Estimated by a model fitted to DFT

Formula & Space group & System & Functional & Result \\
\hline
monoclinic HfO2 & P21/c & complex of a Mg atom occupying a Hf site and Se in place of one O atom & ML-predicted HSE06 & binding energy with the Fermi level at mid-gap 0.82 eV \\
3C-SiC & - & one Li atom in an interstitial position and the Cl-on-C substitution on neighbouring sites & ML-HSE06 & binding energy (positive if they attract) (Fermi level at the conduction band's bottom) 0.38 eV \\